These calculated values have been blurred a little, so none is exact

compound  symmetry  system  theory  remark  result
tetragonal SnO  -  diffusion of interstitial Cu, charge state +1  approximate hybrid DFT (HSE06)  -  barrier to migration along the (0 0 1) plane 0.1 eV
rutile SnO$_{2}$  -  vacancy-assisted diffusion of substitutional F on O sites, charge state +3  approximate hybrid DFT (HSE06)  The guest and the vacancy have formal charges of one sign, so they may repel, and be kept together only by the definition  E$_{m}$ (3D) 1.42 eV
4H-SiC  -  vacancy-assisted diffusion of substitutional Bi on Si sites, charge state -2, unpaired electrons: 1  approximate DFT (r2SCAN)  -  barrier to migration along the (0 0 1) plane 2.82 eV
hexagonal La$_{2}$O$_{3}$  -  diffusion of interstitial C, charge state +4  approximate DFT (r2SCAN)  The lowest form's or the saddle's largest moves, in the smaller cell and then in HSE06, add up to over 0.8 Å, so HSE06's value is less sure  barrier to migration along the (0 0 1) plane 1.49 eV
fluorite-type CaF$_{2}$  -  diffusion of interstitial O, charge state -2  approximate hybrid DFT (HSE06)  In r2SCAN a form with the displaced host atom further from the guest, or the host further rearranged, lies up to 0.1 eV below the lowest compact form  E$_{m}$ (3D) 1.67 eV
rutile TiO$_{2}$  -  diffusion of interstitial Zn, charge state +2  approximate hybrid DFT (HSE06)  -  ΔE$_{m}$ ([0 0 1] direction) 0.03 eV
GaN  P63mc  B migration by the vacancy mechanism, wurtzite, on Ga's site, paired with a vacancy of Ga, charge -3  approximate DFT (r2SCAN)  -  E$_{m}$ (3D) 2.1 eV
Si  Fd-3m  Mn migration by the interstitial mechanism, diamond-cubic, charge 0, unpaired electrons: 3  approximate DFT (r2SCAN)  The lowest form's or the saddle's largest moves, in the smaller cell and then in HSE06, add up to over 0.8 Å, so HSE06's value is less sure  E$_{m}$ (3D) 0.77 eV
ZnSe  -  vacancy-assisted diffusion of substitutional Cd on Zn sites, charge state -2  approximate hybrid DFT (HSE06)  -  E$_{m}$ (3D) 1.38 eV
α-quartz SiO$_{2}$  -  diffusion of interstitial vanadium, charge state +2, unpaired electrons: 3  approximate hybrid DFT (HSE06)  -  ΔE$_{m}$ ([0 0 1] direction) 0.49 eV